Estimates for ideal, clean interfaces

Hf (10-11) on a Sr<sub>2</sub>SnS<sub>4</sub> (010) substrate by ML-r2SCAN+rVV10 (remark: this method failed a lab check: work of separation) => work of separation 2.45 J m⁻²
P-3m1 Ge2As2Te5(0001) on Imma Zn2SnO4(010) [spinel (110)] by ML-r2SCAN+rVV10 => work of separation 0.51 J m⁻²
hexagonal C (0001) on a TiSi<sub>2</sub> (111) (Fddd) substrate by ML-r2SCAN+rVV10 => work of separation 0.3 J m⁻²
LaRh<sub>2</sub> (110) on a BeTe (110) substrate by ML-r2SCAN+rVV10 (remark: this method failed a lab check: work of separation) => work of separation 1.67 J m⁻²
Pm-3m BaMoO3(110) on P213 RhSi(110) by ML-r2SCAN+rVV10 => work of separation 1.41 J m⁻²
V<sub>3</sub>Sn (100) on a Mo<sub>2</sub>C (111) substrate by ML-r2SCAN+rVV10 => work of separation 4.58 J m⁻²
NaInS<sub>2</sub> (10-11) on a SrMg<sub>2</sub>As<sub>2</sub> (0001) substrate by ML-r2SCAN+rVV10 => work of separation 0.67 J m⁻²
ThTe (100) on a V<sub>3</sub>B<sub>2</sub> (110) substrate by ML-r2SCAN+rVV10 => work of separation 4.3 J m⁻²
Bi<sub>4</sub>Se<sub>3</sub> (0001) on a K<sub>3</sub>OI (110) substrate by ML-r2SCAN+rVV10 (remark: this method failed a lab check: work of separation) => work of separation 0.3 J m⁻²
R-3c Al2O3(0001) on P4/nmm LaSF(001) by ML-r2SCAN+rVV10 => work of separation 1.13 J m⁻²
Pnma Ni2Si(101) on I-42d MgSiAs2(110) by ML-r2SCAN+rVV10 (remark: this method failed a lab check: work of separation) => work of separation 2.08 J m⁻²
Fm-3m Mg2Si(111) on Cc Ga2Se3(010) by ML-r2SCAN+rVV10 => work of separation 0.86 J m⁻²
Na<sub>2</sub>Te (110) on a Sr<sub>3</sub>GeO (100) substrate by ML-r2SCAN+rVV10 => work of separation 0.65 J m⁻²
Ru(0001) on BaO(110) (rock salt structure) by ML-r2SCAN+rVV10 (remark: this method failed a lab check: a work of adhesion's change between two substrates) => work of separation 1.25 J m⁻²
V<sub>3</sub>Ge (100) on a Ni<sub>2</sub>In<sub>3</sub> (01-11) substrate by ML-r2SCAN+rVV10 => work of separation 2.76 J m⁻²
Cu (100) on a ScRh<sub>3</sub> (110) substrate by ML-r2SCAN+rVV10 => work of separation 3.44 J m⁻²
NbIr<sub>3</sub> (110) on a Nb (110) substrate by ML-r2SCAN+rVV10 => work of separation 5.74 J m⁻²
Mo<sub>2</sub>B (211) on a V (100) substrate by ML-r2SCAN+rVV10 => work of separation 4.95 J m⁻²
Al<sub>3</sub>Sc (111)/CaWO<sub>4</sub> (112) by ML-r2SCAN+rVV10 (remark: this method failed a lab check: a work of adhesion's change between two substrates) => work of separation 0.87 J m⁻²
Mo<sub>3</sub>Ge (100) on a LiZnN (100) substrate by ML-r2SCAN+rVV10 (remark: this method failed a lab check: work of separation) => work of separation 3.27 J m⁻²
V<sub>3</sub>Ge (110) on an IrSb<sub>3</sub> (110) substrate by ML-r2SCAN+rVV10 (remark: this method failed a lab check: work of separation) => work of separation 4.14 J m⁻²
ScAl<sub>3</sub> (100) on a CrB (111) substrate by ML-r2SCAN+rVV10 => work of separation 3.33 J m⁻²
YSi (010) on a ScAl<sub>3</sub> (111) substrate by ML-r2SCAN+rVV10 => work of separation 1.81 J m⁻²
Cmmm Nb5B6(010) on I4/mmm WSi2(101) by ML-r2SCAN+rVV10 => work of separation 4.2 J m⁻²
MoC (10-10) on a SrTl (110) substrate by ML-r2SCAN+rVV10 => work of separation 2.47 J m⁻²
Hf<sub>2</sub>Si (001) on a PbS (100) substrate by ML-r2SCAN+rVV10 (remark: this method failed a lab check: work of separation) => work of separation 2.93 J m⁻²
SrHg (111) on a TaMoN (001) substrate by ML-r2SCAN+rVV10 => work of separation 1.13 J m⁻²
Sr(001) on MgF2(110) (rutile structure) by ML-r2SCAN+rVV10 (remark: this method failed a lab check: a work of adhesion's change between two substrates) => work of separation 0.49 J m⁻²
Os (0001)/OsB<sub>2</sub> (110) by ML-r2SCAN+rVV10 (remark: this method has passed no lab check, and failed one on pairs that react) => work of separation 4.63 J m⁻²
PdSe<sub>2</sub> (001) on a CaS (100) substrate by ML-r2SCAN+rVV10 => work of separation 0.49 J m⁻²
BaH<sub>2</sub> (001) on a ZnSe (111)B substrate by ML-r2SCAN+rVV10 => work of separation 1.51 J m⁻²
BaZrO<sub>3</sub> (100) on an As<sub>2</sub>Te<sub>3</sub> (100) substrate by ML-r2SCAN+rVV10 => work of separation 0.29 J m⁻²